Estimates, from a fitted model

# ML-estimated Poisson ratio; ML-estimated thermal conductivity κ [W/mK]; ML-estimated enthalpy of formation from the elements [eV/atom]
N5Si3 = 0.18, 88, -0.94
Pd2Lu = 0.33, 24.8, -0.87
Os2Sn3 (I4/mmm, No. 139) = 0.29, 3.86, 0.02
SmMn2B2 = 0.20, 15.1, -0.44
Hf3LaCN = 0.24, 11.2, -1.09
GeF = 0.27, 4.19, -1.49
Cu3In = 0.36, 116, -0.06
Nd0.03Ti0.97B1.97 = 0.11, 94, -1.07
Al0.96B0.04N (P6_3mc, No. 186) = 0.24, 32.7, -1.61
Nb3InMgCu (F-43m, No. 216) = 0.30, 17.0, -0.08
Zr0.9Ni0.1P1.02 = 0.25, 12.3, -1.46
V6Ge0.7Si4.3 = 0.22, 6.6, -0.55
BAl2 = 0.26, 164, -0.10
CaCu1.98Ni0.02Si2 = 0.25, 64, -0.38
CSb4 = 0.27, 4.75, 0.28
Mn2.88Ni0.12In = 0.27, 4.41, -0.05
Ni0.96Pt0.04Al2 = 0.30, 83, -0.50